Please note that all values here are machine-learned estimates of the indicated method's results, not actual calculations or measurements. Some random noise has been added.

The short answer is that the estimated DFT-HSE06 pairing energy (> 0 is attractive) for neutral pair from neutral constituents for silicon-site carbon adjacent to an interstitial cobalt atom in sinoite (Si$_2$N$_2$O) is 2.4 eV.
For the binding energy (positive if they attract) (between neutral defects) for the W_Ga-C_Ga associate in beta-Ga2O3, the estimated DFT-HSE06 value is about -0.17 eV.
Here the relaxed separation work (lower of the values for leaving the impurity on the film or on the substrate) for Mo(110)/X1 oxyorthosilicate-type La2SiO5(-101) with chlorine at 0.62 monolayer coverage between film and substrate (remark: this method failed a lab check: a work of adhesion's change between two substrates) is given by estimated r2SCAN+rVV10 as 0.6 J m⁻².
The work of separation that estimated DFT-r2SCAN assigns to the Mo(110)-on-β-YF3-type YF3(010) interface carrying 4.8 atoms of oxygen per square nanometre (remark: not checked against measurements) is about 0.47 J m⁻².
In the case of interstitial Cu next to interstitial Pd in tetragonal SrTiO3 (I4/mcm), the pair binding energy for neutral defects (> 0 is attractive) from estimated DFT-HSE06 is about 0.88 eV.
With the estimated DFT-HSE06 functional, the binding energy (positive if they attract) (between neutral defects) for the Hf(Ge)-Cr(i) associate in zinc-blende SiGe (F-43m, compositionally ordered alloy) works out to 1.2 eV.
The estimated DFT-HSE06 prediction for the binding energy of the complex for neutral pair from neutral constituents (positive if bound) of an antimony–boron defect pair (Sb_Zr–B_i) in baddeleyite (zirconium dioxide) is about 1.6 eV.
For the niobium interstitial at the interface that SiGe(110) forms with SrSi (relaxed from COD 1538529) (remark: an idealized interface), estimated DFT-r2SCAN gives the best-site segregation energy as about -2.1 eV.
For Mn on Si's site next to Se on Ge's site in zinc-blende SiGe (F-43m, an ordered alloy), we find the estimated DFT-HSE06 Eb (> 0 is attractive) for neutral pair from neutral constituents to be 2.2 eV.
For the Ti2Ga3/Si(001) heterointerface hosting tin occupying one Si site (remark: an idealized interface), the segregation energy (best interface site versus semiconductor bulk, negative values favour pile-up) at the estimated DFT-r2SCAN level of theory is -0.45 eV.
The energy of segregation (dopant at the optimal interface site minus dopant in the semiconductor) for an extra sulfur atom between lattice sites at the plane of contact between CaGe2 and Si(111) (remark: an idealized interface), according to estimated DFT-r2SCAN, is -3.1 eV.
Estimated DFT-HSE06 predicts the pair dissociation energy (energy needed to split the neutral pair into isolated neutral defects) for a pair of adjacent defects in 1L WSe2 comprising an extra manganese atom on the monolayer and vanadium at a site normally held by W to be 3.0 eV.
The estimated DFT-r2SCAN number for the segregation energy (dopant energy at the best interface site minus that inside the semiconductor) of the C49-TiSi2/Ge(001) heterointerface hosting interstitial palladium (remark: an idealized interface) is -1.9 eV.
The table lists the estimated DFT-r2SCAN segregation energy per dopant atom for substitutional sulfur on the Ge site at the MoSi2/Ge(110) interface (remark: an idealized interface) as -2.7 eV.
Within the estimated DFT-HSE06 approximation, the trap binding energy (last interstitial only, all species neutral, positive if trapped) for the defect in diamond cubic Si (Fd-3m, #227) made by adding one niobium atom in an interstitial position to a vacancy decorated with one S on adjacent substitutional sites takes the value 3.2 eV.
